# Output of a DFT surrogate for materials that may not exist (not calculations)

ML-r²SCAN gives tetragonal CsLaNb₂O₇ in P4/mmm a bulk modulus of 81 GPa.
ML-r²SCAN predicts that orthorhombic FNbO₂ in Cmcm has a bulk modulus of 100 GPa.
ML-r²SCAN predicts that Ta5Ni2Ge3Pt5 in Pmc21 has a bulk modulus of 226 GPa.
ML-r²SCAN gives TaMnPdY in R-3m a bulk modulus of 109 GPa.
ML-r²SCAN gives triclinic Fe₁₆IrSc₃SnY₇ in P1 a bulk modulus of 95 GPa.
ML-r²SCAN gives Zr2Se in I4/m a bulk modulus of 105 GPa.
ML-r²SCAN predicts that Hf35Co36 in P4/mmm has a bulk modulus of 160 GPa.
ML-LDA predicts that hexagonal AgGaMo₂ in P6₃/mmc has a bulk modulus of 183 GPa.